Rough figures, taken from calculations and perturbed at random

HfO2, interstitial C atom [+4], polar orthorhombic | approximate r2SCAN | migration barrier (along [0 0 1]) 0.64 eV
CdTe in F-43m, interstitial In atoms in the +3 charge state, zinc-blende | approximate r2SCAN (remark: In r2SCAN a form with the displaced host atom further from the guest, or the host further rearranged, lies up to 0.6 eV below the lowest compact form) | migration barrier (in all three dimensions) 1.13 eV
ZrO2 in P21/c, Mg_i [+2], monoclinic | approximate r2SCAN | energy barrier for diffusion (excluding formation) (in all three dimensions) 2.61 eV
GeO2 in P3121, migration of interstitial indium, α-quartz, charge +3 | approximate r2SCAN | migration barrier (along [0 0 1]) 0.52 eV
YF3 in Pnma, diffusing Ag interstitials [0], orthorhombic, unpaired electrons: 1 | approximate HSE06 | energy barrier for diffusion (excluding formation) (along [0 1 0]) 0.77 eV
InGaZnO4 in P2/m, S on interstitial sites [0], ordered crystalline | approximate HSE06 | kinetic barrier to long-range diffusion (along [0 1 0]) 0.29 eV
zinc-blende ZnTe, interstitial Si atom in charge state +2 | approximate HSE06 | migration barrier (in all three dimensions) 1.37 eV
CaF2 in Fm-3m, interstitial vanadium diffusion, fluorite-type, triply positive, unpaired electrons: 2 | approximate r²SCAN (remark: r2SCAN's barrier changed by -0.44 eV from the smaller supercell to the larger, so it may not be converged in the cell's size) | migration barrier (in all three dimensions) 2.67 eV
InP in F-43m, Y(In) diffusing via V(In), q = -3, zinc-blende | approximate HSE06 | migration barrier (in all three dimensions) 1.6 eV
zinc-blende ZnSe, Ar interstitial, q = 0 | approximate HSE06 | rate-limiting migration barrier (in all three dimensions) 0.84 eV
SnO in P4/nmm, Cu_int(+1), tetragonal | approximate r2SCAN | activation energy for migration (within the (0 0 1) plane) 0.52 eV
SiC in F-43m, vacancy-mediated germanium diffusion, 3C, on Si's site, paired with a vacancy of Si, charge -1, unpaired electrons: 3 | approximate r2SCAN (remark: If the spin changes on the way, to 1 unpaired electrons, the barrier in r2SCAN could be as low as 3.52 eV; If the spin changes on the way, to 1 unpaired electrons, the barrier in HSE06 could be as low as 3.47 eV) | kinetic barrier to long-range diffusion (in all three dimensions) 4.16 eV
hcp Ti, Cu_Ti bound to a nearest-neighbour Ti vacancy | approximate r2SCAN | diffusion barrier (within the (0 0 1) plane) 0.84 eV
SrTiO3 in I4/mcm, Na migration by the interstitial mechanism, tetragonal, charge +1 | approximate r2SCAN | activation energy for migration (in all three dimensions) 1.49 eV
wurtzite AlN, S_N–V_N pair in charge state +2 | approximate HSE06 (remark: The guest and the vacancy have formal charges of one sign, so they may repel, and be kept together only by the definition) | migration barrier (within the (0 0 1) plane) 5.38 eV
GaP in F-43m, S hopping via vacancies, zinc-blende, on P's site, paired with a vacancy of P, charge +2 | approximate r2SCAN (remark: The guest and the vacancy have formal charges of one sign, so they may repel, and be kept together only by the definition) | energy barrier for diffusion (excluding formation) (in all three dimensions) 2.4 eV
ZnO, vacancy-assisted Be on Zn sites (with V_Zn) in the -2 charge state, wurtzite | approximate HSE06 | activation energy for migration (in all three dimensions) 1.6 eV